Source of all values: a machine-learned model estimating the named method's output, not calculations or measurements. Some random noise has been added.

Method: ML-DFT-r2SCAN; property: energy of segregation (dopant at the optimal interface site minus dopant in the semiconductor); structure: an interstitial W atom at the junction of ZrSi and Ge (001) (remark: an idealized interface); value: -4.0 eV.
The segregation energy (best interface site versus semiconductor bulk, negative values favour pile-up) that ML-DFT-r2SCAN assigns to an interstitial vanadium atom located at the SiGe (001)/a-ScTaO4 boundary (remark: an idealized interface; a learned potential made the glass) is -2.31 eV.
The binding energy (positive if they attract) (between neutral defects) that ML-DFT-HSE06 assigns to the complex formed by Ge on a lattice site and Ni on a lattice site (Ge(Si)–Ni(Si)) in diamond cubic elemental silicon is about -0.2 eV.
The ML-DFT-r2SCAN result for the relaxed separation work of an interface holding an amount of N equivalent to 0.62 ML between In (101) and Sr-terminated SrVO3 (001) (cubic perovskite type) (remark: not checked against measurements) is about 0.1 J m⁻².
Note on an interstitial Cl atom bound to the dopant-decorated vacancy PV in α-germanium (remark: all defects neutral): interstitial trapping energy with ML-DFT-HSE06 is about 3.0 eV.
Here the pairing energy (energy cost of separating the pair) for neutral defects for a complex of a substitutional Sc dopant and a substitutional Na dopant in cubic diamond (carbon) is given by ML-DFT-HSE06 as about 4.9 eV.
If you need the segregation energy (best interface site versus semiconductor bulk, negative values favour pile-up) for one Pt atom in an interstitial position at the interface between Ta and Si (110) (remark: an idealized interface), ML-DFT-r2SCAN gives -3.1 eV.
The ML-DFT-HSE06 value of the sequential binding energy (energy with which the preformed neutral cluster holds one further neutral interstitial) for silicon containing an extra Ti atom between lattice sites attached to the Bi4V cluster is 1.01 eV.
